Formula & Space group & System & Functional & Remark & Result \\
\hline
BiLu/a-Al$_2$O$_3$ interface, with 2 O/nm² at the interface & - & - & ML-r2SCAN meta-GGA & a learned potential made the glass; this method failed a lab check & metal gate effective work function 3.67 eV \\
Sr$_2$Cu$_3$ & #164 & (0001) facet & ML-r2SCAN+rVV10 & - & vacuum work function 2.99 eV \\